README: all listed values are machine-learned estimates of what the stated method would give and should not be cited as calculations or measurements. Some random noise has been added.

Q: What is the ML-HSE06 pair binding energy (neutral charge states, negative if unbound) for an interstitial Li atom and Na substituting for Si on neighbouring sites in Si? A: 1.6 eV.
The ML-r2SCAN+rVV10 prediction for the work of separation after relaxation of a layer of Cd(0001) on a substrate of tetragonal zirconia-type ZrO2(101) with N at 0.75 monolayer coverage sandwiched between them (remark: this method failed a lab check: a work of adhesion's change between two substrates) is about 0.4 J/m².
We report the ML-HSE06 binding energy (neutral pair relative to its separate neutral parts, positive if bound) for a pair of adjacent defects in silicon comprising Sn at a site normally held by Si and one Fe atom in an interstitial position as 0.29 eV.
Property: interfacial work of separation; system: Ag(111) on Hf-ended aluminium diboride-type HfB2(0001) with 2/3 ML of Cl between them (remark: not checked against measurements); ML-r2SCAN value: 0.1 J/m².
In the ML-HSE06 description of one N atom in an interstitial position and one Br atom in place of a host N atom in adjacent positions in the β-Si3N4 lattice, the association energy (energy released on pairing, with all species neutral) is 6.31 eV.
This section concerns interstitial Sc in the first coordination shell of the P_Sn substitutional defect in litharge-type SnO, whose association energy (energy released on pairing, with all species neutral) in ML-HSE06 is about 0.8 eV.
We consider Pt(111) bonded to RuO2(100) (rutile structure) with 1.4e15 S atoms per square centimetre in between (remark: this method has passed no lab check, and failed one on pairs that react), for which the ML-r2SCAN+rVV10 relaxed work of separation is 0.92 J/m².
